Values estimated by a neural network for materials that may not exist.

With ML-DFT-r2SCAN, we obtain for NaGaS2 (Cmc2_1) (remark: without LO-TO splitting) a maximum zone-center phonon frequency (no LO-TO splitting) of 395 1/cm.